Estimates, from a fitted model

# ML-estimated optical dielectric constant; ML-estimated static dielectric constant; ML-estimated band gap [electronvolts]; ML-estimated bulk modulus [GPa]
SrCa3TiAs4 | 8.4 16 1.0 46.3
In0.1Ga0.9As | 11.1 13 1.3 72
Pr2RuCoO6 | 6.3 20 0.43 158
NbO(VO4) | 4.70 22 2.4 80
ErSbS4 | 7.1 17 1.9 45.7
Bi0.51Y0.49VO4 | 4.90 24 2.6 115
YAgZnAs2 | 14.0 23 0.64 68
La6InNi6AgO17 | 4.83 23 2.7 150
RbRu2Br7 | 4.63 6.4 1.4 13.3
MnBi0.2Sb1.8Te4 | 30.0 90 0.18 30.2
ZnAg2S2 | 7.3 15 1.7 65
Mg0.97Fe0.03O | 2.99 10 5.2 166
Sr3Fe2Si3O12 (Ia-3d) | 3.44 11 2.8 144
Cs0.1Rb0.9Cl | 2.22 5.0 8.2 16.6
Ge2Si3Sb2SeS10 | 6.6 16 2.2 23.4
SnP2O6 (No. 146) | 3.00 10 5.1 30.2
Co3FeAsO7 | 4.35 11 2.1 152
BaZn(HfN2)2 | 6.4 22 2.3 131
Al0.64In0.1196C0.0104Ga0.23N | 4.54 10 4.2 187
BaGa0.5Fe0.5O2.5 | 4.00 15 2.6 99
SCl6 | 3.50 4.5 3.3 7.7
SrNdAlO4 | 3.90 17 5.5 152
NiS1.8Se0.2 | 10.3 13 0.40 89
CuGeN2 (No. 33) | 7.8 12 1.6 164
Ga0.72In0.28P | 9.1 11 2.2 82
Co2SiSeS3 | 9.5 13 1.3 75
BaZrSeO2 | 5.7 33 2.6 102
GdLiS2 | 5.5 17 3.4 50
Cd3STe2 | 6.6 10 1.5 48.5
Ti0.98Mn0.02Se2 | 15.2 60 0.10 37.7
SrFe2B2O7 | 3.75 12 2.2 108
Fe2W3O8 | 5.7 15 1.1 154